Approximate values: calculated results with some random noise added.

The approximate r²SCAN binding energy of the complex (isolated defects minus complex) for (Mg_Hf–V_O)[1-] from Mg_Hf[2-] + V_O[1+] for the Mg–vacancy complex (MgHf–VO) in baddeleyite-type HfO2 is 0.52 eV.
The approximate HSE number for the binding energy of the complex (isolated defects minus complex) for Fermi level in the middle of the gap of the C–Nb complex (CS–NbW) in tungstenite (WS2) (No. 194) is -0.77 eV.
As for a vacancy of O next to interstitial H in wurtzite BeO (P63mc), the binding energy of the complex (isolated defects minus complex) for (V_O–H_i)[3+] from V_O[2+] + H_i[1+] with approximate r²SCAN comes out at about -1.44 eV.
With the approximate HSE functional, the binding energy of the complex (isolated defects minus complex) for Fermi level at the valence band maximum for the Ga–H complex (Ga_Si–H_i) in Si works out to about 1.27 eV.
If approximate HSE is used for the B–Li complex (B_Ge–Li_i) in Ge, the resulting binding energy of the complex (isolated defects minus complex) for Fermi level at the conduction band minimum is 0.3 eV.
The short answer is that the approximate HSE binding energy of the complex (isolated defects minus complex) for (Te_Sb–H_i)[0] from Te_Sb[1+] + H_i[1-] for the Te–H complex (Te_Sb–H_i) in GaSb (remark: the host may rearrange around Te_Sb–H_i(0); the host may rearrange around H_i(-1)) is about 0.8 eV.
Property: binding energy of the complex (isolated defects minus complex) for Fermi level at the valence band maximum; system: the Ga–H complex (Ga_Sn–H_i) in cassiterite (SnO2); approximate HSE value: -0.03 eV.
The approximate HSE data give the binding energy of the complex (isolated defects minus complex) for (Be_B–O_N)[0] from Be_B[1-] + O_N[1+] for the Be–O complex (BeB–ON) in c-BN as 1.65 eV.
Note on the Al–W complex (AlIn–WIn) in bixbyite In2O3 (No. 206): binding energy of the complex (isolated defects minus complex) for (Al_In–W_In)[3+] from Al_In[0] + W_In[3+] with approximate PBE0 is about 0.80 eV.
For the Hf–H complex (Hf_Y–H_i) in cubic Y2O3 (No. 206), the approximate PBE0 binding energy of the complex (isolated defects minus complex) for (Hf_Y–H_i)[0] from Hf_Y[1+] + H_i[1-] is about 0.21 eV.
Approximate HSE | the Ga–vacancy complex (GaAl–VN) in AlN | binding energy of the complex (isolated defects minus complex) for (Ga_Al–V_N)[0] from Ga_Al[0] + V_N[0] | about 0.59 eV
For a system consisting of the B–F complex (B_Ga–F_i) in GaN (remark: B_Ga–F_i can rearrange into a lower defect; F_i can rearrange into a lower defect), the approximate r²SCAN binding energy of the complex (isolated defects minus complex) for (B_Ga–F_i)[0] from B_Ga[0] + F_i[0] is about 1.02 eV.
For a system consisting of the La–Ti complex (LaHf–TiHf) in hafnon (HfSiO4), the approximate r²SCAN binding energy of the complex (isolated defects minus complex) for (La_Hf–Ti_Hf)[1-] from La_Hf[1-] + Ti_Hf[0] is about -0.10 eV.
